Neither calculated nor measured, every value below is a machine-learned model's estimate of what the named method would find. Some random noise has been added.

Note that the ML-r2SCAN interfacial dopant segregation energy for one Zn atom in place of a host Si atom at the interface that Si(110) forms with Zr5Ge3 (remark: an idealized interface) is -1.9 eV.
For a system consisting of a single S interstitial where ZrGe meets SiGe(110) (remark: an idealized interface), the ML-r2SCAN dopant segregation energy is -3.0 eV.
Note on Ga on the Ge sublattice at the boundary between Ge(001) and a film of Nb (remark: an idealized interface): segregation energy (negative when the best interface site is more stable than a site inside the semiconductor) with ML-r2SCAN is about -0.52 eV.
In the ML-r2SCAN description of the TaRh3/Si(001) heterointerface hosting Ga on a host lattice site (remark: an idealized interface), the minimum segregation energy (interface minus semiconductor interior, at the most favourable site) is -1.1 eV.
